These calculated values have been blurred a little, so none is exact.

The approximate r2SCAN+rVV10 with HSE06 band edges functional places the electron barrier from the lower sheet into the upper for CH on PdSe2 at 2.60 eV.
Density functional theory with approximate r2SCAN+rVV10 with HSE06 band edges puts the hole barrier from the lower sheet into the upper for a HfNI/GaS van der Waals heterostructure (remark: this method failed a lab check: barrier for holes) at about -1.68 eV.
As for migration of the Li_{Zn}–v_{Zn} pair in zincblende zinc monosulfide (F-43m, #216, -3 charge state) (remark: The guest and the vacancy have formal charges of one sign, so they may repel, and be kept together only by the definition), the top of the highest hop in which the guest moves with approximate HSE06 comes out at 0.57 eV.
The approximate HSE06 number for the binding energy (positive if they attract) (B_Mg(-1) + F_O(+1) → B_Mg–F_O(0)) of the B-F pair (B_{Mg}–F_{O}) in MgO (magnesium monoxide) (Fm-3m, #225) (remark: B_Mg–F_O can rearrange into a lower defect) is about 1.29 eV.
If you need the energy relative to the main interface site (in place of Ga, in the interior of In0.25Ga0.75N) for Sn in place of Ga or In at the interface of In0.25Ga0.75N on GaN(0001) (2.85×10¹⁴ per cm²), approximate r2SCAN gives about 0.07 eV.
In the case of a WTeSe/MoTe2 van der Waals heterostructure, the electron barrier from the lower sheet into the upper from approximate r2SCAN+rVV10 with HSE06 band edges is about -0.1 eV.
The approximate r2SCAN data give the migration barrier (in all three dimensions) for Br migration by the interstitial mechanism in ZnSe (F-43m, zinc-blende, charge +1) as 0.47 eV.
The predicted valence offset (film less substrate) for cubic MgTe2 (110) on a trigonal La2O3 (0001) substrate, using approximate r2SCAN+rVV10 with HSE06 band edges, is 1.75 eV.
What does approximate r2SCAN give for the transition level above valence band (-2/-3) of the C-F pair (C_{i}–F_{i}) in 4H-carborundum? about 2.57 eV.
With approximate HSE06, the segregation energy (from the interior of Si0.5Ge0.5) for interstitial Cu at the Si0.5Ge0.5/Si(111) interface (at a coverage of 1.95 × 10¹⁴ atoms cm⁻²) (remark: another sort of site lies lower; the alloy is an ordered stand-in) is -0.3 eV.
Result for single-layer ZrS2 on a ZrN (100) electrode (remark: this method failed a lab check: a barrier's change between two contacts, against spectra), approximate r2SCAN+rVV10 with HSE06 band edges level, electron barrier: -0.27 eV.
The approximate HSE06 functional places the metastable transition level below conduction band (0/-1) for the C-Zr pair (C_{O}–Zr_{Ga}) in beta-gallium sesquioxide (C2/m, #12) at 1.5 eV.
